Predictions of a model fitted to DFT for possibly hypothetical materials (not calculations)

C10H8I2N2Pb (C2/c) / ML-r2SCAN+rVV10 shifted to the HSE06 gap / onset of direct absorption at 1 per μm: 2.91 eV
CaF5In (C2/c) / ML-DFT-r2SCAN / vibrational free energy (600 K): -110 meV/atom
Au2La3Zn (Cmmm) / ML-DFT-r2SCAN / colour CIELAB (L*): 83.1
AuFeAsO4 (Pnma) / ML-r2SCAN+U / mean field temperature: 39 K